Learned estimates of DFT results for materials that may not exist.

ML-r²SCAN run on Mn2FeCuSn2As12 in P2/m finished: √⟨v_F²⟩ = 3.5 ×10⁵ m/s